ML estimates

Compound  Space group  Functional  Result
CoLaSi2  Cmcm  ML-r2SCAN  ħω_p 3.56 eV
Cu7MgSi2  I4/mmm  ML-r2SCAN  ħω_p 6.74 eV
Ir3Pt5P3  P2/m  ML-r2SCAN  ħω_p 4.24 eV
Ga5Hf3  Cmcm  ML-r2SCAN  ħω_p 3.39 eV
Bi2Mg2Y  P-3m1  ML-r²SCAN+rVV10  ħω_p 3.69 eV
IrLa4Zn  F-43m  ML-r2SCAN  ħω_p 1.54 eV
Hf4Mg5Cu2Ir6Au2  C2/m  ML-r2SCAN  ħω_p 3.77 eV
GaLaSi  P6_3/mmc  ML-r2SCAN  ħω_p 3.02 eV
Ag2Ba2InPd9Sb  P-4m2  ML-r2SCAN  ħω_p 3.19 eV
CuSi2  Cmcm  ML-r2SCAN  ħω_p 6.36 eV
Gd8O8Sn3  C2/m  ML-r2SCAN  ħω_p 2.62 eV
As6Au2Ba3Fe2NiRh  P4/nmm  ML-r2SCAN  ħω_p 2.65 eV
Mg3CuAl3Si2  P-62m  ML-r2SCAN  ħω_p 4.30 eV
RhTe6Zr2  P-3m1  ML-r2SCAN  ħω_p 2.58 eV
PPd5Sb  P4/mmm  ML-r2SCAN  ħω_p 4.60 eV
HfCo2C2  I4/mmm  ML-r²SCAN, from the Fermi surface  mean intraband plasma frequency 4.70 eV